Estimates for ideal, clean interfaces

## HfGe2 (001) (Cmcm) on top of Cu3Au (100) (Pm-3m)
ML-r2SCAN+rVV10 results
work of separation: 2.84 J/m²